Surrogate-model predictions

monoclinic HfO2 (space group P21/c), B_Hf-V_Hf complex; ML-predicted HSE06 (remark: shallow levels aren't counted); transition level below conduction band (-3/-5) 3.3 eV